Every entry in this file is a machine-learned estimate of what the listed functional would return, not a calculated or measured result. Some random noise has been added.

For a system consisting of the fluorine-sulfur pair (F_{i}–S_{Si}) in zinc-blende Si0.5Ge0.5 (F-43m, #216, ordered arrangement of the alloy atoms), the ML-hybrid DFT (HSE06) binding energy (> 0 is attractive) for neutral defects is about 1.6 eV.
The predicted neutral-interstitial binding energy for the defect in diamond cubic Si (Fd-3m) made by adding an extra S atom between lattice sites to a single Se2V defect, using ML-hybrid DFT (HSE06), is 3.82 eV.
The complex binding energy (neutral pair from neutral constituents, positive if bound) for the Nb_Si-Cu_i associate in Si, according to ML-hybrid DFT (HSE06), is 1.3 eV.
At the ML-hybrid DFT (HSE06) level, the binding energy for neutral pair from neutral constituents (positive = bound) for the B–Be complex (B(i)–Be(Si)) in silicon (Si) is 3.47 eV.
For Hf on a lattice site paired with Re on a lattice site (HfSi–ReSi) in Si, the binding energy (positive if they attract) (between neutral defects) at the ML-hybrid DFT (HSE06) level of theory is 1.8 eV.
We consider the Ga<sub>Ge</sub>-Mn<sub>i</sub> associate in zincblende Si<sub>0.5</sub>Ge<sub>0.5</sub> (compositionally ordered alloy), for which the ML-hybrid DFT (HSE06) binding energy (positive if they attract) (between neutral defects) is 1.2 eV.
In this work, the binding energy (positive if they attract) (between neutral defects) for an arsenic–antimony defect pair (As_{Si}–Sb_{Ge}) in zinc-blende GeSi (ordered mixed crystal) at the ML-hybrid DFT (HSE06) level is 0.3 eV.
According to ML-hybrid DFT (HSE06), the incremental interstitial binding energy for diamond-cubic germanium (Fd-3m, #227) containing interstitial Zr attached to a vacancy whose nearest neighbours include four Mg (remark: all defects neutral) equals 1.82 eV.
